* Cd2GeO4 [Pnma]: ML-HSE06, of the electrons alone, at long wavelengths n_max − n_min 0.041
* Ba3Ta2TcO9 (01-12) surface [P-3m1]: ML-r²SCAN+U estimated E_gap at the surface 0.92 eV
* La2Ni3RuAs4 [P-4m2]: ML-r2SCAN imaginary permittivity ε″ at 633 nm 18.2
* Y5NiRu4 [P4/mmm]: ML-r2SCAN hyperbolic window width 0.000 eV
* Hf2GaSn2 [P-3m1]: ML-r2SCAN total magnetic moment per atom 0.000 μ_B/atom
* AgPbAsS3 [P21/c]: ML-r²SCAN shifted to the HSE06 gap ideal PCE at 0.5 μm absorber thickness (direct transitions only) 13.9 %
* weberite Sr2Sb2O7: ML-r2SCAN Debye temperature Θ_D based on the mean phonon frequency ⟨ω⟩ 663 K
* Fe2Ru2Ga [R-3m]: ML-r2SCAN N(E_F) 0.541 per eV per atom
* Ba(OWN)I [Pnma]: ML-r2SCAN hole effective mass along [001] 2.15 m_e
* Ta2ON2 [I4/mmm]: ML-r2SCAN N(E_F) including spin-orbit coupling 0.256 per eV per atom
* Zn2CoTa2O8 [Pm]: ML-r²SCAN+U shifted to the HSE06 gap estimated absorption threshold measured from the band-gap energy 0.282 eV
* Pb4Al6O13 [I-43m], Vac_O^0: ML-r2SCAN change in net magnetic moment per vacancy -0.002 μB
* Mg5GaTl6 [Cmmm]: ML-r2SCAN reflectivity at 633 nm 84.9 %
* Lu2ScAg3Te6 [P321]: ML-r²SCAN+rVV10 longitudinal sound velocity v_L 3.30 km s⁻¹
* Ti3Nb2Co3Mo4 [I-43m]: ML-r2SCAN energy of the lowest plasmon mode 12.2 eV
* La6MgSnTe11 [P321], at 300 K: ML-r²SCAN+rVV10 κ_L along c 0.82 W m⁻¹ K⁻¹